Estimates for ideal, clean interfaces

At the ML-predicted r²SCAN+rVV10 level, cubic ZnSe2(100) covered by bcc Cs(100) (remark: this method failed a lab check: work of separation) shows a work of separation of 0.93 J/m².

According to ML-predicted r²SCAN+rVV10, cubic LaPt2(111) covered by bcc Ta(100) has a work of separation of 3.33 J/m².

According to ML-predicted r²SCAN+rVV10, Fm-3m LiI(110) on Pn-3m Cu2O(111) has a work of separation of 0.87 J/m².

According to ML-predicted r²SCAN+rVV10, sodalite-type Ca4Al6O13(100) covered by cubic TiRu(100) (remark: this method failed a lab check: work of separation) has a work of separation of 2.44 J/m².

At the ML-predicted r²SCAN+rVV10 level, Cu(001) on antifluorite-structured Li2O(111) (remark: this method failed a lab check: a work of adhesion's change between two substrates) shows a work of separation of 0.66 J/m².

At the ML-predicted r²SCAN+rVV10 level, antiperovskite Sr3BiN(110) covered by P-AuBr(001) shows a work of separation of 0.87 J/m².

According to ML-predicted r²SCAN+rVV10, Pnma PdGe(011) on P21/c Pd7Se2(001) has a work of separation of 2.59 J/m².

At the ML-predicted r²SCAN+rVV10 level, cubic YSb(100) covered by cubic HfRu(110) shows a work of separation of 2.23 J/m².

According to ML-predicted r²SCAN+rVV10, rock-salt NaH(100) covered by orthorhombic CaTiO3(010) has a work of separation of 0.85 J/m².

At the ML-predicted r²SCAN+rVV10 level, cubic BaO(100) covered by monoclinic YTaO4(010) shows a work of separation of 0.66 J/m².

At the ML-predicted r²SCAN+rVV10 level, tetragonal TiGa3(101) covered by C15 NdPt2(100) shows a work of separation of 3.19 J/m².

At the ML-predicted r²SCAN+rVV10 level, cubic PbTiO3(110) covered by hexagonal GaN(11-20) shows a work of separation of 1.59 J/m².

At the ML-predicted r²SCAN+rVV10 level, F-43m ScPtSb(100) on P212121 BeO2H2(001) shows a work of separation of 0.9 J/m².

At the ML-predicted r²SCAN+rVV10 level, P41212 Ti5Si4(001) on Fm-3m LaSb(100) shows a work of separation of 1.82 J/m².

According to ML-predicted r²SCAN+rVV10, tetragonal AgAlSe2(101) covered by tetragonal Cu2ZnSiTe4(110) has a work of separation of 0.54 J/m².

At the ML-predicted r²SCAN+rVV10 level, P2/c InNbO4(11-1) on Fm-3m YN(100) shows a work of separation of 1.46 J/m².

According to ML-predicted r²SCAN+rVV10, P-3m1 Sc2C(0001) on P63/mmc Tl(0001) has a work of separation of 1.94 J/m².

According to ML-predicted r²SCAN+rVV10, Pn-3m Cu2O(111) on R-3m Bi2Te3(0001) has a work of separation of 0.62 J/m².

At the ML-predicted r²SCAN+rVV10 level, rhombohedral KHoS2(10-11) covered by fcc Cu(100) (remark: this method failed a lab check: work of separation) shows a work of separation of 0.94 J/m².

At the ML-predicted r²SCAN+rVV10 level, P6/mmm NdGa2(10-11) on I4/mcm CuAl2(101) shows a work of separation of 2.18 J/m².

According to ML-predicted r²SCAN+rVV10, fcc Pd(100) covered by cubic Ca(100) has a work of separation of 3.36 J/m².

According to ML-predicted r²SCAN+rVV10, cubic Pd3Sn(111) covered by rhombohedral As(0001) has a work of separation of 1.35 J/m².

At the ML-predicted r²SCAN+rVV10 level, cubic Hg3S2Cl2(100) covered by cubic ScAl3(100) (remark: this method failed a lab check: work of separation) shows a work of separation of 2.05 J/m².

According to ML-predicted r²SCAN+rVV10, hexagonal Ti(10-10) covered by tetragonal TaO2(100) has a work of separation of 3.47 J/m².